Estimates for ideal, clean interfaces

Q: What does ML-predicted r2SCAN+rVV10 give for a rhombohedral CaGa₂As₂(11-20)/rhombohedral KLaTe₂(0001) junction?
A: The work of separation W_sep is 0.4 J/m^2.

Q: What does ML-predicted r2SCAN+rVV10 give for a B2 SmRh(100)/tetragonal Ta₄N₅(100) junction?
A: The work of separation W_sep is 3.56 J/m^2.

Q: What does ML-predicted r2SCAN+rVV10 give for Pm-3m ZrRu(100) on Pmn21 Te2SO7(110) (remark: this method failed a lab check: work of separation)?
A: The work of separation W_sep is 3.25 J/m^2.

Q: What does ML-predicted r2SCAN+rVV10 give for P-3m1 TiTe2(0001) on R-3m PtCoO2(01-12)?
A: The work of separation W_sep is 0.67 J/m^2.

Task: estimate the ML-predicted r2SCAN+rVV10 result for a cubic cobalt monosilicide (111)/hexagonal Ti₂AlC(0001) junction.
Answer: work of separation W_sep 5.07 J/m^2

Q: What does ML-predicted r2SCAN+rVV10 give for a tetragonal Mn₂Au(001)/CrSi2-type tantalum digermanide (10-10) junction?
A: The work of separation W_sep is 3.23 J/m^2.

Q: What does ML-predicted r2SCAN+rVV10 give for chromium(110) in contact with lanthanum scandate (001) (remark: this method failed a lab check: a work of adhesion's change between two substrates)?
A: The work of separation W_sep is 2.1 J/m^2.

Task: estimate the ML-predicted r2SCAN+rVV10 result for a cubic LaRu₂(111)/L12 trinickel silicide (111) junction.
Answer: work of separation W_sep 2.86 J/m^2